These calculated values have been blurred a little, so none is exact

compound  symmetry  system  functional  remark  result
HfO2  Pca2_1  substitutional Y on the Hf site next to substitutional Al on the Hf site  approximate hybrid DFT (HSE06)  -  E_b for Al_Hf^-1 + Y_Hf^-1 -> (Al_Hf–Y_Hf)^-2 (isolated defects minus complex) -0.27 eV
Si2N2O  Cmc21  vacancy of O next to a vacancy of Si  approximate hybrid DFT (HSE06)  -  (0/-1) CTL above the VBM 2.53 eV
cubic diamond (C)  -  N substitutional  approximate hybrid DFT (HSE06)  -  (0/-1) CTL above the VBM 5 eV
zinc-blende InP  F-43m  Ga on P's site  approximate hybrid DFT (HSE06)  -  (-1/-2) CTL above the VBM 0.84 eV
wurtzite AlN  P6_3mc  substitutional Zr on the Al site next to substitutional S on the N site  approximate hybrid DFT (HSE06)  -  (+1/0) CTL above the VBM 4.27 eV
tetragonal GeO2  -  Ge-site vacancy next to substitutional Sb on the Ge site  approximate hybrid DFT (HSE06)  the host may rearrange around Sb_Ge–v_Ge(0); v_Ge(0) can rearrange into a lower defect; the host may rearrange around v_Ge(0); v_Ge can rearrange into a lower defect  E_b for neutral pair from neutral constituents (isolated defects minus complex) 2.8 eV
ordered Hf0.5Zr0.5O2  Pc  substitutional N on the O site next to substitutional Al on the Hf site, ordered alloy  approximate hybrid DFT (HSE06)  Al_Hf–N_O(+4) has rearranged away from the named sites; the host may rearrange around N_O(+5); N_O(+5) may not be converged  E_b for Al_Hf^-1 + N_O^+5 -> (Al_Hf–N_O)^+4 (isolated defects minus complex) 2.72 eV
4H-SiC  -  substitutional S on the C site next to substitutional S on the C site  approximate hybrid DFT (HSE06)  -  E_b for S_C^+1 + S_C^+1 -> (S_C–S_C)^+2 (isolated defects minus complex) 0.01 eV
monoclinic ZrO2  -  substitutional Ta on the Zr site next to substitutional N on the O site  approximate hybrid DFT (HSE06)  -  (+5/+3) CTL above the VBM 1.27 eV
BN  F-43m  N-site vacancy next to substitutional C on the N site  approximate hybrid DFT (HSE06)  C_N–v_N can rearrange into a lower defect; v_N can rearrange into a lower defect  E_b for Fermi level at the valence band maximum (isolated defects minus complex) 1.13 eV
rhombohedral LaAlO3  R-3c  F on O's site next to Sr on La's site  approximate hybrid DFT (HSE06)  -  E_b for F_O^+1 + Sr_La^-1 -> (F_O–Sr_La)^0 (isolated defects minus complex) -0.09 eV
wurtzite GaN  -  substitutional In on the Ga site next to substitutional As on the N site  approximate hybrid DFT (HSE06)  -  E_b for As_N^+1 + In_Ga^0 -> (As_N–In_Ga)^+1 (isolated defects minus complex) -0.65 eV